Output of a DFT surrogate (not calculations):

| formula | space group | system | functional | result |
|---|---|---|---|---|
| PbInTaO5 | C2/c, No. 15 | - | ML-r2SCAN meta-GGA | predicted a_V (lowest direct gap) -0.57 eV |
| ScNiBi | F-43m, No. 216 | - | ML-r2SCAN+rVV10 shifted to the HSE06 gap | long-wavelength refractive index 4.33 |
| SrRh2P4 | Fddd, No. 70 | - | ML-r2SCAN meta-GGA | ε′(633 nm) 7.0 |
| InGa2Sn | Im-3m | - | ML-r2SCAN meta-GGA | minimum unscreened plasma energy over polarizations 9.66 eV |
| K2NbMo7S16 | P1, No. 1 | - | ML-r2SCAN meta-GGA | E(lowest non-FM order) − E(FM) -1 meV per magnetic atom |
| ZrTaB2 | Amm2, No. 38 | - | ML-r2SCAN meta-GGA | R(450 nm) 44.3 % |
| Ba3TiO7 | Pm, No. 6 | - | ML-r2SCAN shifted to the HSE06 gap | predicted absorption onset relative to the band gap 0.219 eV |
| LaAuTi2Ge | I4mm, No. 107 | - | ML-r2SCAN meta-GGA | atomisation energy per atom including spin-orbit effects 4.76 eV atom⁻¹ |
| BaZn12 | I4/mmm | - | ML-r2SCAN meta-GGA | λ × ρ_0 15.6 ×10⁻¹⁶ Ω m² |
| Mo2Cr3B2 | C2/m, No. 12 | - | ML-r2SCAN meta-GGA | solar absorptivity of the opaque material 38.4 % |
| TiAs2S6 | Fdd2, No. 43 | calculated at 300 K | ML-r2SCAN meta-GGA | κ_L at 100 nm grain size 1.02 W/m-K |
| Mo2Fe3Al3 | Immm, No. 71 | - | ML-r2SCAN meta-GGA | lattice vibrational free energy at 600 K -97 meV/atom |